Surrogate-model predictions

| Formula | Theory | Remark | Static relative permittivity |
|---|---|---|---|
| amorphous N49Hf39B12 oxide | ML-r²SCAN | a learned potential made the glass | 10.7 |
| amorphous Si38Te25Se37 | ML-r²SCAN | a learned potential made the glass | 7.5 |
| indium-antimony-tellurium glass (12 at.% In, 25 at.% Sb and 63 at.% Te) | ML-r²SCAN | a learned potential made the glass | 37.7 |
| amorphous Si74Al15Ga7Mg4 oxide | ML-r²SCAN | a learned potential made the glass | 4.67 |
| amorphous Si68P32 oxide | ML-r²SCAN | a learned potential made the glass | 4.16 |
| amorphous Co50Si27Hf23 oxide | ML-r²SCAN | a learned potential made the glass | 11.1 |
| amorphous Ga83Mg17 oxide | ML-r²SCAN | a learned potential made the glass | 11.0 |
| amorphous Ga66Si34 oxide | ML-r²SCAN | a learned potential made the glass | 8.1 |